Surrogate-model predictions

When Co2MnSi(110) with a Cu3Ge(001) overlayer is calculated with ML-r2SCAN+rVV10, the work of separation is 2.89 J/m².
When the NaTaO3(010)/Ir(001) interface is calculated with ML-r2SCAN+rVV10 (remark: this method failed a lab check: a work of adhesion's change between two substrates), the work of separation is 0.96 J/m².